Estimates, from a fitted model

For each compound: ML-estimated static dielectric constant; ML-estimated fusion temperature [K]; ML-estimated shear modulus [GPa]
Sc0.58Al0.42N = 30, 2379, 145
Ag₁.₉₈Cs₀.₀₂MoO₄ = 9, 1024, 11.5
Fe₂Ru₂O₇ = 20, 1571, 88
TiZn2Si3O10 = 9, 1596, 60
RbTa(AsO₄)₂ = 13, 1357, 25.9
Sr₂Ge₂CuO₇ = 9, 1708, 36.9
Rb₄TeC₃O₁₁ = 6.5, 958, 14.8
NaZnVO₄ = 8, 1135, 28.7
Ba₂NdTaS₆ (C2/m) = 37, 1857, 27.3
ErTaTiZn₃S₉ = 22, 1344, 29.4
Zn2SrGe2O7 = 9, 1567, 29.9
Sr₃CdSb₂S₉ (P-3m1) = 17, 1098, 19.5
BaSi3PtO9 = 7.2, 1524, 41.1
Ca₂CuWO₆ = 20, 1951, 64
PrTaO₄ = 22, 2146, 71
La₃Cr₃Bi₂O₁₂ = 33, 2023, 76
K₃NdP₂O₈ (P2₁/m) = 10, 1505, 29.9
Ga₀.₉₄Fe₁.₀₆O₃ = 16, 1710, 83
Sr₂CeNb₃S₁₁ = 24, 1418, 25.4
Ti₂Zn₂H₁₀W₃O₂₀ (P-1) = 10, 875, 29.2
Sr₂HfWO₆ = 19, 2423, 76
Ce₂MgMnO₆ = 21, 2113, 75
CsCe₂TlO₅ = 20, 1738, 38.7
NiZrTa₂O₈ = 26, 2107, 90
CsMgF3 = 7.2, 1124, 26.6
Ca3Nb2ZnO9 = 35, 1928, 66
NdMg₁₀B₃Pt₃O₂₂ = 10, 1727, 66
CuILaTa₂O₇ = 28, 1598, 46.0
Ba₄BiB₃O₁₀ = 14, 1552, 28.3
Tm₁₂GeO₂₀ = 13, 2399, 71
V0.27S0.73 = 10, 1083, 25.1